Machine-learning estimates, not calculations

estimated r2SCAN+rVV10 predicts that Fd-3m SrPd2(111) on Pbcn FeAl3Si2(110) has an ideal work of separation of 2.23 J/m².

estimated r2SCAN+rVV10 predicts that fcc Al(110) grown on tetragonal Ti5Se4(110) has an ideal work of separation of 0.92 J/m².

estimated r2SCAN+rVV10 gives Pnma YScO3(110) on Fm-3m K2SiF6(111) an ideal work of separation of 0.72 J/m².

estimated r2SCAN+rVV10 gives fcc Ni(100) grown on rhombohedral BaSiF6(11-20) (remark: this method failed a lab check: work of separation) an ideal work of separation of 0.45 J/m².

estimated r2SCAN+rVV10 predicts that TiAl(101) bonded to C(001) (diamond type) (remark: this method failed its lab check) has an ideal work of separation of 3.94 J/m².

estimated r2SCAN+rVV10 gives hexagonal AuSn(0001) grown on cubic LuRh2(100) an ideal work of separation of 3.35 J/m².

estimated r2SCAN+rVV10 predicts that Cmcm Y3Ge4(001) on P21/m ZrTe3(10-1) has an ideal work of separation of 1.47 J/m².

estimated r2SCAN+rVV10 gives CsCl-type NdZn(111) grown on tetragonal CrO2(101) an ideal work of separation of 3.72 J/m².

estimated r2SCAN+rVV10 gives FeB-type ZrGe(110) grown on trigonal Sc2C(01-11) an ideal work of separation of 2.22 J/m².

estimated r2SCAN+rVV10 gives P-3m1 MgCl2(0001) on Pnma Sr2Ge(001) an ideal work of separation of 0.3 J/m².

estimated r2SCAN+rVV10 gives P63/mmc Be(10-10) on Fm-3m Mg2Sn(110) (remark: this method failed a lab check: work of separation) an ideal work of separation of 1.63 J/m².

estimated r2SCAN+rVV10 gives monoclinic TaSe3(001) grown on tetragonal LaOF(100) (remark: this method failed a lab check: work of separation) an ideal work of separation of 0.52 J/m².

estimated r2SCAN+rVV10 predicts that Pt(001) bonded to monazite-structured LaPO4(010) (remark: this method failed a lab check: a work of adhesion's change between two substrates) has an ideal work of separation of 0.76 J/m².

estimated r2SCAN+rVV10 gives orthorhombic Ir2Si(001) grown on rhombohedral LaAlO3(10-14) (remark: this method failed a lab check: work of separation) an ideal work of separation of 1.84 J/m².

estimated r2SCAN+rVV10 predicts that cubic ZrB12(100) grown on rock-salt LaBi(100) has an ideal work of separation of 1.71 J/m².

estimated r2SCAN+rVV10 gives cubic LaSn3(110) grown on MAX-phase Zr2InN(10-10) an ideal work of separation of 1.73 J/m².

estimated r2SCAN+rVV10 predicts that Ca(111) bonded to spinel-structured MgAl2O4(001) (remark: this method failed a lab check: a work of adhesion's change between two substrates) has an ideal work of separation of 0.59 J/m².

estimated r2SCAN+rVV10 gives trirutile Bi2MgO6(110) grown on CaFe2O4-type SrY2O4(001) an ideal work of separation of 1.75 J/m².

estimated r2SCAN+rVV10 gives bcc Ta(110) grown on tetragonal Hf3Te2(001) an ideal work of separation of 1.76 J/m².

estimated r2SCAN+rVV10 predicts that rhombohedral MoS2(0001) grown on rhombohedral GeSb2Te4(0001) has an ideal work of separation of 0.27 J/m².

estimated r2SCAN+rVV10 gives Au(111) bonded to orthorhombic perovskite-structured YAlO3(100) (remark: this method failed a lab check: a work of adhesion's change between two substrates) an ideal work of separation of 0.98 J/m².

estimated r2SCAN+rVV10 gives P4/nmm CaHBr(001) on R-3m NaInS2(10-14) an ideal work of separation of 0.42 J/m².

estimated r2SCAN+rVV10 predicts that hexagonal Co(0001) grown on body-centered tetragonal In(101) has an ideal work of separation of 2.4 J/m².

estimated r2SCAN+rVV10 gives CsCl-type YbIn(110) grown on orthorhombic ZrSi(111) an ideal work of separation of 1.96 J/m².